Rough figures, taken from calculations and perturbed at random

formula; system; method; remark; result
SiGe, ordered as zinc blende (the real alloy is random); P-on-Ge substitution paired with the As_Si substitutional defect at nearest-neighbour distance; approximate HSE06; As_Si–P_Ge can rearrange into a lower defect; reaction energy gain for As_Si(+1) + P_Ge(+1) + e⁻ → As_Si–P_Ge(+1) 0.29 eV
β-Ga2O3; F_O-S_O complex; approximate HSE06; -; fixed-charge binding energy for F_O(+1) + S_O(+2) → F_O–S_O(+3) -0.52 eV
diamond-cubic Ge; complex of substitutional N on the Ge site and the B_Ge substitutional defect at nearest-neighbour separation; approximate HSE06; -; binding energy (positive if they attract) (B_Ge(-1) + N_Ge(0) → B_Ge–N_Ge(-1)) -0.3 eV
beta-Si3N4; single Hf atom replacing Si with a single Mg atom replacing Si as its nearest neighbour; approximate HSE06; -; binding energy associated with Hf_Si(0) + Mg_Si(-2) → Hf_Si–Mg_Si(-2) 0.62 eV